CuCrO4 (copper chromium oxide) [Cmcm]
functional: ML-HSE06, on the structure from r2SCAN+U, of the electrons alone, at long wavelengths
real part of the refractive index: 2.14